Estimates for ideal, clean interfaces

| formula | theory | remark | W_sep [J m-2] |
|---|---|---|---|
| NbPd3(112) [I4/mmm]/PbTiO3(100) [P4mm] stack | estimated r2SCAN+rVV10 | this method failed a lab check: work of separation | 1.7 |
| Ta3B2(111) [P4/mbm]/AuSn(10-10) [P6_3/mmc] stack | estimated r2SCAN+rVV10 | - | 3.1 |
| ZrSiSe(001) [P4/nmm]/InGaAs2(001) [P-4m2] [zincblende (100)] stack | estimated r2SCAN+rVV10 | this method failed a lab check: work of separation | 0.4 |
| LaGaO3(100) (orthorhombic perovskite type)/Ni(111) interface | estimated r2SCAN+rVV10 | this method failed a lab check: a work of adhesion's change between two substrates | 1.7 |
| HfS2(0001) [P-3m1]/YI3(0001) [R-3] stack | estimated r2SCAN+rVV10 | - | 0.2 |
| Pd(110) [Fm-3m]/Xe(110) [Fm-3m] stack | estimated r2SCAN+rVV10 | this method failed a lab check: work of separation | 0.3 |
| GdVO4(110) [I4_1/amd]/Sr2Ge(100) [Pnma] stack | estimated r2SCAN+rVV10 | - | 1.1 |
| Ti(10-10) [P6_3/mmc]/W5Si3(110) [I4/mcm] stack | estimated r2SCAN+rVV10 | - | 4.8 |
| P-3m1 Ta2C(01-11) on I-42m Cu2CdSiTe4(110) | estimated r2SCAN+rVV10 | this method failed a lab check: work of separation | 1.8 |
| Hf(10-10) [P6_3/mmc]/LaRh(010) [Cmcm] stack | estimated r2SCAN+rVV10 | - | 2.6 |
| P63/mmc Lu(0001) on Fd-3m Fe3O4(110) | estimated r2SCAN+rVV10 | - | 3.8 |
| NbIr3(100) [Pm-3m]/Ti5Al2C3(0001) [R-3m] stack | estimated r2SCAN+rVV10 | - | 6.4 |
| Fm-3m Fe3Al(100) on F-43m GaAs(100) | estimated r2SCAN+rVV10 | this method failed a lab check: work of separation | 3 |
| XeF2(101) [I4/mmm]/GaAs(100) [F-43m] stack | estimated r2SCAN+rVV10 | - | 1.1 |
| YbIn(100) [Pm-3m]/ErMg(111) [Pm-3m] stack | estimated r2SCAN+rVV10 | - | 2.4 |
| ScAl3(111) [Pm-3m]/PtTe(0001) [R-3m] stack | estimated r2SCAN+rVV10 | - | 1.2 |
| Bi(0001) [R-3m]/TiRu(111) [Pm-3m] stack | estimated r2SCAN+rVV10 | - | 2.4 |
| Pnnm In4Te3(010) on F-43m GaSb(110) | estimated r2SCAN+rVV10 | - | 0.5 |
| HfO2(111) [Fm-3m]/InN(0001)B [P6_3mc] stack | estimated r2SCAN+rVV10 | - | 2.4 |
| KLaO2(0001) [R-3m]/BaNb2O6(001) [C222_1] stack | estimated r2SCAN+rVV10 | - | 1.1 |
| Pd(110) [Fm-3m]/SrAgP(10-12) [P6_3/mmc] stack | estimated r2SCAN+rVV10 | this method failed a lab check: work of separation | 2.7 |
| Al-terminated Ta2AlC(0001) (211 MAX type)/Ir(111) interface | estimated r2SCAN+rVV10 | this method has passed no lab check, and failed one on pairs that react | 5 |
| PbWO4(001) (scheelite type)/Ga(010) interface | estimated r2SCAN+rVV10 | this method failed a lab check: a work of adhesion's change between two substrates | 0.5 |
| Pd20Te7(01-12) [R-3]/Ca3WO6(10-1) [P2_1/c] stack | estimated r2SCAN+rVV10 | this method failed a lab check: work of separation | 1 |